crystal, symmetry, case, method, remark, result
BN, F-43m, Be on the B site, ML-r2SCAN with HSE06 band edges, further charges may be stable, (0/−1) defect level above the top of the valence band 0.44 eV
TaSe2/1L GaTe, -, -, ML-r2SCAN+rVV10 with HSE06 band edges, this method failed a lab check, n-type barrier height 1.66 eV
NInO4, P2/c, evaluated at temperature T = 300 K, ML-DFT-r2SCAN, -, isotopically pure lattice thermal conductivity 3.23 W m⁻¹ K⁻¹
F-43m CuI(110) on I-42d MgGeAs2(001), -, -, ML-r2SCAN+rVV10 with HSE06 band edges, -, barrier height for holes going from the film to the substrate -0.16 eV